Predictions of a model fitted to DFT for possibly hypothetical materials.

ML-RPBE predicts that tetragonal Al4Ti5(1 1 0) surface (I4/mmm) has an adsorption energy of Cl by RPBE of -2.2 eV.

ML-DFT-HSE06 gives Ba3LaBiTe6 (R-3c) an estimated band gap of 2.1 eV.

ML-DFT-r2SCAN predicts that trigonal Mn2ZnSn3O9(10-13) surface (P-3m1) has a surface energy of 1.0 J/m².

ML-DFT-r2SCAN gives rhombohedral V8Sr3Ba9O32 (R-3m) an electron effective mass of 10 electron masses.

ML-DFT-r2SCAN gives tetragonal Al2Rh2Y(1 1 4) surface (I4/mmm) a work function of 3.9 eV.

ML-DFT-r2SCAN gives triclinic W2Ti9Sc3La4Ba12O48 (P1) an estimated band gap of 0.0 eV.

ML-DFT-r2SCAN gives rhombohedral Sc2C3O9 (R-3c) an estimated band gap of 4.8 eV.

ML-r²SCAN+rVV10 gives magnesium aluminate (001) covered by CuZn (110) (remark: this method failed a lab check) a work of separation of 0.6 J/m².

ML-DFT-r2SCAN predicts that monoclinic TiLiNaS3 (P21/m) has an electron effective mass of 1.7 electron masses.

ML-DFT-r2SCAN gives amorphous Si28.2La4.8Al1.4O65.6 (remark: a learned potential made the glass) a static dielectric constant of 6.1.

ML-DFT-HSE06 gives amorphous GaGeAsSe (atomic ratio Ga:Ge:As:Se = 18:13:31:38) (remark: a learned potential made the glass) an estimated gap without tail states of 2.0 eV.

an ML model of the study of a defect (r²SCAN+rVV10, against HSE06's band edges) gives N on Si's site in SiS2 (P-3m1) (remark: further charges may be stable) a defect's formation energy in mid-gap, under the growth that favours it of 3.6 eV.

ML-r²SCAN+rVV10 with HSE06 band edges gives Sb on Te's site in AgSbTe3 (Pnma) (remark: further charges may be stable) a transition level above valence band (0/-1) of 0.0 eV.

ML-DFT-HSE06 predicts that monoclinic Na2SbBr5 (C2) has an estimated band gap of 2.9 eV.

ML-r²SCAN with HSE06 band edges gives a cobalt/silicon (111) Schottky contact, with As segregated at the interface (remark: this method failed a lab check) an electron barrier of 0.5 eV.

ML-DFT-r2SCAN gives LiZn2AlTe4 (I-42m) a bulk modulus of 41 GPa.